A fitted model's guesses for materials that may not exist

When P-3m1 CaO2H2(0001) on F-43m ZnSe(110) is calculated with ML-r2SCAN+rVV10 with HSE06 band edges, the band offset VBM(CaO2H2) − VBM(ZnSe) is -0.02 eV.

When a trigonal CaI2 (0001)/cubic RbI (110) heterostructure is calculated with ML-r2SCAN+rVV10 with HSE06 band edges, the band offset VBM(CaI2) − VBM(RbI) is -0.82 eV.

We ran ML-r2SCAN+rVV10 with HSE06 band edges on a cubic Rb2Te (111)/monoclinic Ba2TiO4 (010) heterostructure and found that its band offset VBM(Rb2Te) − VBM(Ba2TiO4) is 1.89 eV.

We ran ML-r2SCAN+rVV10 with HSE06 band edges on a cubic VFeSb (100)/hexagonal AlN (11-20) heterostructure, fit 3 and found that its band offset VBM(VFeSb) − VBM(AlN) is 2.03 eV.

We ran ML-r2SCAN+rVV10 with HSE06 band edges on a rhombohedral Bi2Te2S (0001)/orthorhombic CdP2 (100) heterostructure and found that its band offset VBM(Bi2Te2S) − VBM(CdP2) is -0.48 eV.

When an orthorhombic perovskite NaMgF3 (001)/cubic RbCl (110) heterostructure is calculated with ML-r2SCAN+rVV10 with HSE06 band edges, the band offset VBM(NaMgF3) − VBM(RbCl) is -2.27 eV.

When an orthorhombic SrCaGe (001)/trigonal MgBr2 (0001) heterostructure is calculated with ML-r2SCAN+rVV10 with HSE06 band edges, the band offset VBM(SrCaGe) − VBM(MgBr2) is 5.28 eV.

We ran ML-r2SCAN+rVV10 with HSE06 band edges on a cubic CdF2 (110)/rhombohedral BiAlO3 (11-20) heterostructure and found that its band offset VBM(CdF2) − VBM(BiAlO3) is -2.78 eV.

We ran ML-r2SCAN+rVV10 with HSE06 band edges on Cmc21 SrBi2Ta2O9(100) on P63/mmc MoSe2(0001) and found that its band offset VBM(SrBi2Ta2O9) − VBM(MoSe2) is -2.69 eV.

We ran ML-r2SCAN+rVV10 with HSE06 band edges on an orthorhombic LiC (101)/tetragonal Ba3SiO5 (112) heterostructure and found that its band offset VBM(LiC) − VBM(Ba3SiO5) is -1.96 eV.

We ran ML-r2SCAN+rVV10 with HSE06 band edges on a rhombohedral CsICl2 (10-11)/orthorhombic GeS (100) heterostructure and found that its band offset VBM(CsICl2) − VBM(GeS) is -1.60 eV.

When a zircon-type ZrSiO4 (110)/cubic CsH (100) heterostructure is calculated with ML-r2SCAN+rVV10 with HSE06 band edges, the band offset VBM(ZrSiO4) − VBM(CsH) is -4.17 eV.

We ran ML-r2SCAN+rVV10 with HSE06 band edges on a cubic Xe (110)/anosovite-type Ta3N5 (023) heterostructure and found that its band offset VBM(Xe) − VBM(Ta3N5) is -2.23 eV.

We ran ML-r2SCAN+rVV10 with HSE06 band edges on a chalcopyrite MgGeAs2 (100)/α-B6O (10-11) heterostructure and found that its band offset VBM(MgGeAs2) − VBM(B6O) is 0.89 eV.

When a hexagonal BeO (10-10)/monoclinic Bi2Se3O10 (110) heterostructure, fit 2 is calculated with ML-r2SCAN+rVV10 with HSE06 band edges, the band offset VBM(BeO) − VBM(Bi2Se3O10) is -0.01 eV.

We ran ML-r2SCAN+rVV10 with HSE06 band edges on a cubic RbBr (100)/hexagonal ZnO (10-10) heterostructure and found that its band offset VBM(RbBr) − VBM(ZnO) is -0.87 eV.